Machine-learning estimates, not calculations

According to estimated HSE06, a complex of a substitutional bismuth impurity and a substitutional oxygen impurity in silicon-I has a binding energy of the complex for Fermi energy at the conduction band edge (energy cost of separating the pair) of 1.92 eV. According to ML-predicted HSE06, a complex of arsenic at the silicon position and sulfur at the carbon position in 4H-silicon carbide has a binding energy of the complex for neutral defects (energy cost of separating the pair) of 1.05 eV.